# Properties predicted by machine learning for real and hypothetical materials (not simulated directly)

## La$_{0.5}$Y$_{0.5}$InO$_{3}$/bismuth scandate heterojunction, coherently strained to (001)-oriented SrTiO$_{3}$
an ML model of a dielectric-dependent hybrid with spin–orbit coupling results
remark: this method failed a lab check
VBO (first layer − the second layer): -0.7 eV

## lead titanate/lead hafnate heterojunction, coherently strained to (001)-oriented KTaO$_{3}$
an ML model of a dielectric-dependent hybrid with spin–orbit coupling results
remark: this method failed a lab check
VBO (first layer − the second layer): 0.3 eV

## β-Al$_{1.5}$In$_{0.5}$O$_{3}$/β-AlIn$_{0.25}$Ga$_{0.75}$O$_{3}$ heterojunction, coherently strained to ($\bar{2}$01)-oriented β-Ga$_{2}$O$_{3}$
an ML model of a dielectric-dependent hybrid with spin–orbit coupling results
remark: this method failed a lab check
VBO (first layer − the second layer): 0.0 eV

## PbSn$_{0.25}$Ti$_{0.75}$O$_{3}$/lead titanate heterojunction, coherently strained to (001)-oriented BiScO$_{3}$
an ML model of a dielectric-dependent hybrid with spin–orbit coupling results
remark: this method failed a lab check
VBO (first layer − the second layer): -0.2 eV

## Na$_{0.5}$Ag$_{0.5}$TaO$_{3}$/SrZr$_{0.5}$Sn$_{0.5}$O$_{3}$ heterojunction, coherently strained to (001)-oriented SrTiO$_{3}$
an ML model of a dielectric-dependent hybrid with spin–orbit coupling results
remark: this method failed a lab check
VBO (first layer − the second layer): 1.2 eV

## Ba$_{0.5}$Sr$_{0.5}$Hf$_{0.25}$Sn$_{0.75}$O$_{3}$/LaAl$_{0.5}$Lu$_{0.5}$O$_{3}$ heterojunction, coherently strained to (001)-oriented LaScSe$_{3}$
an ML model of a dielectric-dependent hybrid with spin–orbit coupling results
remark: this method failed a lab check
VBO (first layer − the second layer): -0.9 eV

## strontium stannate/calcium hafnate heterojunction, coherently strained to (001)-oriented KTa$_{0.75}$Nb$_{0.25}$O$_{3}$
an ML model of a dielectric-dependent hybrid with spin–orbit coupling results
remark: this method failed a lab check
VBO (first layer − the second layer): -0.3 eV

## β-Ga$_{2}$O$_{3}$/β-AlIn$_{0.25}$Ga$_{0.75}$O$_{3}$ heterojunction, coherently strained to (010)-oriented β-In$_{0.25}$Ga$_{1.75}$O$_{3}$
an ML model of a dielectric-dependent hybrid with spin–orbit coupling results
remark: this method failed a lab check
VBO (first layer − the second layer): 0.1 eV

## SrTi0.75Ge0.25O3/KTa0.5Nb0.5O3 on CaTiO3(001)
an ML model of a dielectric-dependent hybrid with spin–orbit coupling results
remark: this method failed a lab check
VBO (first layer − the second layer): 0.3 eV

## β-Ga$_{2}$O$_{3}$/β-Al$_{1.5}$Ga$_{0.5}$O$_{3}$ heterojunction, coherently strained to (001)-oriented β-AlIn$_{0.5}$Ga$_{0.5}$O$_{3}$
an ML model of a dielectric-dependent hybrid with spin–orbit coupling results
remark: this method failed a lab check
VBO (first layer − the second layer): 0.3 eV

## lead titanate/SrTi$_{0.75}$Ge$_{0.25}$O$_{3}$ heterojunction, coherently strained to (001)-oriented SrTiO$_{3}$
an ML model of a dielectric-dependent hybrid with spin–orbit coupling results
remark: this method failed a lab check
VBO (first layer − the second layer): 1.0 eV

## K$_{0.5}$Na$_{0.5}$NbO$_{3}$/PbTi$_{0.25}$Ge$_{0.75}$O$_{3}$ heterojunction, coherently strained to (001)-oriented BiScO$_{3}$
an ML model of a dielectric-dependent hybrid with spin–orbit coupling results
remark: this method failed a lab check
VBO (first layer − the second layer): -0.7 eV

## β-AlIn$_{0.25}$Ga$_{0.75}$O$_{3}$/β-Ga$_{2}$O$_{3}$ heterojunction, coherently strained to (010)-oriented β-Al$_{0.75}$In$_{0.5}$Ga$_{0.75}$O$_{3}$
an ML model of a dielectric-dependent hybrid with spin–orbit coupling results
remark: this method failed a lab check
VBO (first layer − the second layer): -0.1 eV

## La0.5Bi0.5ScO3/PbSnO3 on NaTaO3(001)
an ML model of a dielectric-dependent hybrid with spin–orbit coupling results
remark: this method failed a lab check
VBO (first layer − the second layer): 0.4 eV

## AgNbO3/BiIn0.5Y0.5O3 on AgNbO3(001)
an ML model of a dielectric-dependent hybrid with spin–orbit coupling results
remark: this method failed a lab check
VBO (first layer − the second layer): -0.2 eV

## BiAl0.5Sc0.5O3/LaAl0.25In0.75O3 heterostructure grown on AgTaO3(001)
an ML model of a dielectric-dependent hybrid with spin–orbit coupling results
remark: this method failed a lab check
VBO (first layer − the second layer): 0.6 eV

## sodium antimonate/lead metagermanate heterojunction, coherently strained to (001)-oriented BaSn$_{0.25}$Ti$_{0.75}$O$_{3}$
an ML model of a dielectric-dependent hybrid with spin–orbit coupling results
remark: this method failed a lab check
VBO (first layer − the second layer): -1.4 eV

## strontium germanate/lanthanum scandate heterojunction, coherently strained to (001)-oriented BiSc$_{0.75}$In$_{0.25}$O$_{3}$
an ML model of a dielectric-dependent hybrid with spin–orbit coupling results
remark: this method failed a lab check
VBO (first layer − the second layer): 0.2 eV

## β-Al1.25In0.25Ga0.5O3/β-Al1.25Ga0.75O3 on β-Ga2O3(001)
an ML model of a dielectric-dependent hybrid with spin–orbit coupling results
remark: this method failed a lab check
VBO (first layer − the second layer): 0.0 eV

## SrHf0.75Ti0.25O3/KTa0.5Nb0.5O3 on BaTiO3(001)
an ML model of a dielectric-dependent hybrid with spin–orbit coupling results
remark: this method failed a lab check
VBO (first layer − the second layer): -0.2 eV

## strontium stannate/calcium hafnate heterojunction, coherently strained to (001)-oriented NaTaO$_{3}$
an ML model of a dielectric-dependent hybrid with spin–orbit coupling results
remark: this method failed a lab check
VBO (first layer − the second layer): -0.4 eV

## La$_{0.5}$Y$_{0.5}$ScO$_{3}$/SrHf$_{0.25}$Ti$_{0.75}$O$_{3}$ heterojunction, coherently strained to (001)-oriented LaScO$_{3}$
an ML model of a dielectric-dependent hybrid with spin–orbit coupling results
remark: this method failed a lab check
VBO (first layer − the second layer): -0.2 eV

## sodium tantalate/Sr$_{0.5}$Pb$_{0.5}$TiO$_{3}$ heterojunction, coherently strained to (001)-oriented AgNbO$_{3}$
an ML model of a dielectric-dependent hybrid with spin–orbit coupling results
remark: this method failed a lab check
VBO (first layer − the second layer): -1.3 eV

## β-AlIn$_{0.5}$Ga$_{0.5}$O$_{3}$/β-AlIn$_{0.25}$Ga$_{0.75}$O$_{3}$ heterojunction, coherently strained to (001)-oriented β-Al$_{1.25}$In$_{0.5}$Ga$_{0.25}$O$_{3}$
an ML model of a dielectric-dependent hybrid with spin–orbit coupling results
remark: this method failed a lab check
VBO (first layer − the second layer): 0.1 eV